Surrogate-model predictions

ML-r2SCAN+rVV10 run on P-62m Pd2Si(0001) on P63/mmc Co(0001) finished: work of separation (WoS) = 3.5 J/m2
ML-r2SCAN+rVV10 run on hexagonal niobium nitride (101̄1) grown on rhombohedral Bi₄Se₃(0001) finished: work of separation (WoS) = 2.5 J/m2
ML-r2SCAN+rVV10 run on Cmcm TaB(010) on P-62m SrAs(10-10) (remark: this method failed a lab check: work of separation) finished: work of separation (WoS) = 2.3 J/m2
ML-r2SCAN+rVV10 run on gold(001) on top of lithium fluoride (001) (remark: this method failed a lab check: a work of adhesion's change between two substrates) finished: interfacial cleavage energy = 0.5 J/m2